ML estimates for possibly hypothetical materials (not first-principles results):

| crystal | symmetry | theory | remark | result |
|---|---|---|---|---|
| MnAl4SiPd10 | Cc, #9 | ML-r²SCAN | - | net magnetic moment 0.001 μB per atom |
| Al8Fe2Co3Ni6 | P42/mnm | ML-r²SCAN | - | plasmonic quality −ε1/ε2 at 633 nm 0.18 |
| hafnium titanium antimonide (HfTi4Sb4) | I4/m, #87 | ML-r²SCAN | - | daylight through a 10 nm film 29.5 % |
| cobalt iron oxide (Co5FeO8) | F-43m, #216 | ML-r2SCAN+U shifted to the HSE06 gap | - | refractive index at long wavelengths 2.39 |
| Sc2V5Nb4 | C2/m | ML-r²SCAN | - | elastic constant (C44) 33.8 GPa |
| Ba-Sr-Ca compound Ba10SrCa10 | P63/mmc, #194 | ML-r²SCAN | - | permittivity at 633 nm (ε1) -6.8 |
| Ag3Tl2Li3Na2F30 | P1, #1 | ML-HSE06 | - | predicted least direct gap 2.54 eV |
| B22Cu17Ti7Zr54 glass | - | ML-r²SCAN | a learned potential made the glass | mean coordination 11.6 |
| Zn12Ni3Ge4Ru2Pt2 | P42/mnm, #136 | ML-r²SCAN | - | rms Fermi velocity 5.20 ×10⁵ m/s |
| TiIr3(100) on a RuSi(100) substrate | - | ML-r2SCAN+rVV10 | - | shortest distance across 2.37 Å |
| potassium vanadium oxide (K3VO4) | Pnma, #62 | ML-HSEsol | - | net magnetic moment 0.000 μB per atom |
| CeZrAg2Sb2S8 | P-1 | ML-r²SCAN | - | Debye temperature 225 K |